These calculated values have been blurred a little, so none is exact

When Cl on the O site next to N on the O site in β-gallia is calculated with approximate HSE06, the (2+/+) double donor level above the valence band is 1.44 eV.
We ran approximate HSE06 on Cl on the O site next to H in an interstitial position in cubic dicopper oxide (Cu2O) (space group Pn-3m) and found that its (2+/+) double donor level above the valence band is 0.14 eV.
We ran approximate HSE06 on La on the Hf site next to antisite Si on the Hf sublattice in zircon-type hafnium orthosilicate and found that its (2-/3-) triple acceptor level above the valence band is 6.18 eV.
We ran approximate HSE06 on N on the O site in monoclinic HZO (HfZrO4) (space group Pc) (ordered alloy structure) and found that its (+/-) transition level above the valence band is 1.53 eV.
When P on Ge's site next to Sb on Si's site in zinc-blende SiGe (space group F-43m) (an ordered alloy) is calculated with approximate HSE06 (remark: P_Ge–Sb_Si(+2) can rearrange into a lower defect), the (2+/+) double donor level above the valence band is 0.78 eV.
We ran approximate HSE06 on C on the B site next to a B vacancy in hexagonal boron nitride and found that its (-/2-) double acceptor level above the valence band is 3.95 eV.
We ran approximate HSE06 on N on the O site next to an O vacancy in rhombohedral perovskite lanthanum aluminum oxide and found that its (+/0) donor level above the valence band is 3.98 eV.
We ran approximate HSE06 on C on the N site next to Li on the Ga site in wurtzite gallium(III) nitride (remark: C_N–Li_Ga(+5) can rearrange into a lower defect; C_N–Li_Ga(+5) may not be converged; C_N–Li_Ga(+3) can rearrange into a lower defect; C_N–Li_Ga can rearrange into a lower defect) and found that its (5+/3+) transition level above the valence band is 0.25 eV.